Machine-learning estimates, not calculations

{"compound": "film of I4/mcm Hf2Si(211) on R-3m RbNdS2(0001)", "method": "estimated r²SCAN+rVV10", "remark": "this method failed a lab check: work of separation", "work of separation per unit area [J/m^2]": 0.3}
{"compound": "film of P63/mmc Mg(10-10) on P63/mcm Hf5Ge3(0001)", "method": "estimated r²SCAN+rVV10", "work of separation per unit area [J/m^2]": 2.1}